Machine-learning estimates, not calculations

Calculations on a nearest-neighbor B(Hf)–Ba(Hf) pair in monoclinic hafnium oxide with ML-predicted DFT-HSE06 (remark: shallow levels aren't counted) yield a (−1/−3) defect level above the top of the valence band of 2.29 eV.
Calculations on Cd on Al's site next to Mg on Al's site in zinc-blende AlAs [F-43m] with surrogate DFT-HSE06 (remark: shallow levels aren't counted) yield a (0/−1) defect level above the top of the valence band of 0.03 eV.
Calculations on a nearest-neighbor N(O)–O(i) pair in low quartz (silica) with ML-estimated DFT-HSE06 (remark: shallow levels aren't counted) yield a (+1/0) defect level above the top of the valence band of 1.83 eV.
With estimated DFT-HSE06, we obtain for iron at an interstitial site next to vanadium at an interstitial site in silicon (remark: shallow levels aren't counted) a (+1/0) defect level above the top of the valence band of 0.89 eV.
With estimated DFT-HSE06, we obtain for a nearest-neighbor Sn(Ga)–V(Ga) pair in CuAu-I ordered GaInAs2 (an ordered alloy) (remark: shallow levels aren't counted) a (−1/−2) defect level above the top of the valence band of 0.32 eV.
With ML-predicted DFT-HSE06, we obtain for a nearest-neighbor In(Sn)–Cl(i) pair in rutile tin dioxide (remark: shallow levels aren't counted) a (+1/0) defect level above the top of the valence band of 0.76 eV.
Calculations on Cd on Y's site next to a vacancy of O in cubic Y2O3 [Ia-3] with ML-predicted DFT-HSE06 (remark: shallow levels aren't counted) yield a (−1/−2) defect level above the top of the valence band of 5.23 eV.
Calculations on Ge on La's site next to Lu on La's site in hexagonal La2O3 [P-3m1] with ML-estimated DFT-HSE06 (remark: shallow levels aren't counted) yield a (+1/−1) defect level above the top of the valence band of 3.44 eV.